Estimated by a model fitted to DFT

With ML-predicted r2SCAN+rVV10, we obtain for Pm-3m CsPbF3(110) on Fm-3m AgCl(110) a work of interfacial separation of 0.46 J/m^2. Calculations on the Pt2Te3(0001) [R-3m]/MoSe2(0001) [P63/mmc] interface with ML-predicted r2SCAN+rVV10 (remark: this method failed a lab check: work of separation) yield a work of interfacial separation of 0.3 J/m^2. With ML-predicted r2SCAN+rVV10, we obtain for I41/amd ScPO4(110) on Fm-3m NaCl(100) a work of interfacial separation of 0.25 J/m^2. With ML-predicted r2SCAN+rVV10, we obtain for the Ta4N5(001) [I4/m]/TiRu(100) [Pm-3m] interface a work of interfacial separation of 3.65 J/m^2. With ML-predicted r2SCAN+rVV10, we obtain for the BaAg2(011) [Imma]/ZrTe5(010) [Cmcm] interface a work of interfacial separation of 1 J/m^2. With ML-predicted r2SCAN+rVV10, we obtain for the MgS(100) [Fm-3m]/Ar(111) [Fm-3m] interface a work of interfacial separation of 0.15 J/m^2. Calculations on the MoO2(100) [P21/c]/TlF(100) [Pbcm] interface with ML-predicted r2SCAN+rVV10 (remark: this method failed a lab check: work of separation) yield a work of interfacial separation of 0.52 J/m^2. Calculations on the TlF(100) [Pbcm]/CaTiO3(001) [Pnma] interface with ML-predicted r2SCAN+rVV10 yield a work of interfacial separation of 0.35 J/m^2. Calculations on the BaAg5(0001) [P6/mmm]/Co2MnGa(110) [Fm-3m] interface with ML-predicted r2SCAN+rVV10 yield a work of interfacial separation of 2.3 J/m^2. Calculations on the CaAg(010) [Cmcm]/TaN(11-20) [P-62m] interface with ML-predicted r2SCAN+rVV10 yield a work of interfacial separation of 2.08 J/m^2. With ML-predicted r2SCAN+rVV10, we obtain for the VB2(10-11) [P6/mmm]/TaS2(0001) [P63/mmc] interface a work of interfacial separation of 1.02 J/m^2. With ML-predicted r2SCAN+rVV10, we obtain for the Mo(100) [Im-3m]/Pd3B(110) [Pnma] interface a work of interfacial separation of 4.06 J/m^2. With ML-predicted r2SCAN+rVV10, we obtain for Ce(001) on BaO(110) (rock salt structure) (remark: this method failed a lab check: a work of adhesion's change between two substrates) a work of separation (WoS) of 1.6 J/m^2. Calculations on C49-type TiSi2(010) covered by Ru(0001) with ML-predicted r2SCAN+rVV10 (remark: this method has passed no lab check, and failed one on pairs that react) yield a work of separation (WoS) of 4.76 J/m^2. With ML-predicted r2SCAN+rVV10, we obtain for the Cu(110) [Fm-3m]/YSi(010) [Cmcm] interface a work of interfacial separation of 2.57 J/m^2. With ML-predicted r2SCAN+rVV10, we obtain for the ScNiSb(100) [F-43m]/SrZrO3(110) [Pm-3m] interface a work of interfacial separation of 1.4 J/m^2. Calculations on the PtS(110) [P42/mmc]/Ca4Bi2O(001) [I4/mmm] interface with ML-predicted r2SCAN+rVV10 yield a work of interfacial separation of 1.58 J/m^2. With ML-predicted r2SCAN+rVV10, we obtain for the Ni3C(01-12) [R-3c]/MoP(10-10) [P-6m2] interface a work of interfacial separation of 3.93 J/m^2. Calculations on the MnF2(100) [P42/mnm]/CdAs2O6(10-10) [P-31m] interface with ML-predicted r2SCAN+rVV10 yield a work of interfacial separation of 0.78 J/m^2. With ML-predicted r2SCAN+rVV10, we obtain for Cmcm HfSi2(010) on Fm-3m MgO(100) (remark: this method failed a lab check: work of separation) a work of interfacial separation of 0.71 J/m^2. With ML-predicted r2SCAN+rVV10, we obtain for the PdHg(110) [P4/mmm]/Rh2P(111) [Fm-3m] interface a work of interfacial separation of 2.22 J/m^2. Calculations on Pm-3m FeNi3(100) on R-3m BaTiF6(10-10) with ML-predicted r2SCAN+rVV10 (remark: this method failed a lab check: work of separation) yield a work of interfacial separation of 0.66 J/m^2. Calculations on the Bi4Te3(10-14) [R-3m]/Li2ZrF6(10-10) [P-31m] interface with ML-predicted r2SCAN+rVV10 yield a work of interfacial separation of 0.23 J/m^2. Calculations on Pnma SnSe(100) on P4mm BaTiO3(210) with ML-predicted r2SCAN+rVV10 yield a work of interfacial separation of 0.83 J/m^2.